formula & symmetry & theory & predicted bandgap energy [eV] \\
\hline
RbPaN2 & R-3m & ML-hybrid DFT (HSE06) & 2.93 \\
SiH2ClI & Pna21 & ML-hybrid DFT (HSE06) & 5.10 \\
Ti11Si7N24 & Amm2 & ML-hybrid DFT (HSE06) & 0.96 \\
K2AlAs2 & P21/c & ML-hybrid DFT (HSE06) & 1.85 \\
C4H5GdN2O7S & P2_1/c & ML-hybrid DFT (HSE06) & 4.81 \\
Ti3Sb2Cl6 & P-62m & ML-G0W0 with spin-orbit coupling & 0.97 \\
ordered In0.2Ga0.8N & Pna2_1 & ML-hybrid DFT (HSE06) & 2.48 \\
CsMnSn3Au7 & R-3m & ML-hybrid DFT (HSE06) & 0.00 \\